* B-Si-H-N glass (28 at.% Si, 28 at.% H and 15 at.% N, balance B, 2.011 g/cc): ML-r2SCAN (remark: a learned potential made the glass) εs 10.3
* Pt2Ca3Ge4 (C2/m), platinum–germanium anti-site defect pair, charge: 0: ML-r2SCAN defect formation energy E_form of a closely spaced antisite pair 0.83 eV
* La3Si2O7Cl3 (P21): ML-r2SCAN formation energy from the elements -3.33 eV/atom
* SnGeTe2Pt4Se2 (Cmmm): ML-HSE06 predicted band gap Eg 0.00 eV
* Sc3Pd2Cu (P-3m1): ML-r2SCAN plasma frequency ωp 5.33 eV
* Sn10LuCeCa2Ge10 (P4/mmm): ML-r2SCAN predicted band gap Eg 0.00 eV
* NbRb3SeO3 (Cm), 300 K: ML-r²SCAN+rVV10 lattice thermal conductivity κ_pure of isotopically pure material 0.59 W/m·K
* Na3AgCd2I2O (Immm), (112) surface: ML-r2SCAN γ_surf 0.25 J/m²
* ML MoTe2/Bi (01-12) interface: ML-r²SCAN+rVV10 with HSE06 band edges (remark: this method failed a lab check) φBn 0.51 eV
* V3Zn2MgO8 (C2/m): ML-r2SCAN bulk modulus 185 GPa
* Ga3V2Ti (Cmmm): ML-r2SCAN predicted band gap Eg 0.00 eV
* Rb3CeP2Se8 (P21/c): ML-r2SCAN r2SCAN electronic dielectric constant 4.72
* NbSi2–InAlAs2 (001) interface: ML-r2SCAN interface energy 1.49 J/m²
* LaPt2 (110)/TaC (100) interface: ML-r²SCAN+rVV10 (remark: this method failed a lab check) work of separation (WoS) 2.30 J/m²
* MoO3 (100) on top of AlP (100): ML-r²SCAN+rVV10 with HSE06 band edges VBO (MoO3 − AlP) -2.09 eV
* FeMgLaSrO6 (R3), vacancy on the La sublattice: ML-r²SCAN+rVV10 with HSE06 band edges (remark: further charges may be stable) (0/+) defect level above the top of the valence band 0.79 eV